# Output of a DFT surrogate for known or invented materials

Formula	Symmetry	Case	Method	Remark	(+1/0) level relative to the valence band maximum [eV]
NaCa₂Ge₃O₉H	#2	hydrogen vacancy	ML-DD-RSH-CAM	further charges may be stable	2.31
V₄Na₂O₁₁	#12	sodium self-interstitial	ML-r2SCAN with HSE06 band edges	further charges may be stable	2.81
silver aluminum telluride (AgAlTe₂)	#122	aluminum self-interstitial	ML-r2SCAN+rVV10 with HSE06 band edges	further charges may be stable	1.73
MgP2	P43212	S on P's site	ML-hybrid DFT (HSE06)	further charges may be stable	1.44
aluminum fluoride (AlF₃)	#63	substitutional titanium on the aluminum site	ML-hybrid DFT (HSE06)	further charges may be stable	4.93
SnZr₁₅O₃₂	#1	oxygen self-interstitial	ML-hybrid DFT (HSE06)	further charges may be stable	0.93
Zn₇ZrB₆O₁₈	#148	boron vacancy	ML-r2SCAN with HSE06 band edges	further charges may be stable	1.72
HfCu₂Te₂Se	#12	substitutional magnesium on the copper site	ML-r2SCAN with HSE06 band edges	further charges may be stable	0.75